Task: estimate the ML-r²SCAN, without spin-orbit coupling, over all directions result for AuK3Br2 in P-3m1.
Answer: average electron effective mass 0.53 m₀

Task: estimate the ML-r2SCAN result for SrBiPSO8 in P-1.
Answer: average electron effective mass 2.00 m₀